Machine-learning estimates, not calculations

ML-estimated r²SCAN+rVV10 run on Pm-3m CsPbCl3 (110) on P63mc ZnO (11-20) finished: work of separation = 0.6 J m-2
ML-estimated r²SCAN+rVV10 run on P21/m TaSe3 (10-2) on Pm-3m FeNi3 (110) finished: work of separation = 2.32 J m-2